# ML estimates

| compound | symmetry | system | method | remark | result |
|---|---|---|---|---|---|
| Sr3AlP3 | Cmce | oxygen-on-phosphorus substitution (O_P) | ML-r2SCAN+rVV10 with HSE06 band edges | further charges may be stable | ε(+1/0) − Ev 1.7 eV |
| non-crystalline Ge38Te26S19Se17 | - | - | ML-r2SCAN+rVV10 | a learned potential made the glass | elastic modulus 22 GPa |
| Co2Si3O8 | Pmn21 | - | ML-HSE06, on the structure from r2SCAN | - | optical dielectric constant 2.8 |
| NaLi5Ag2Sb2P14 | P-4m2 | - | ML-HSEsol | - | optical dielectric constant 8 |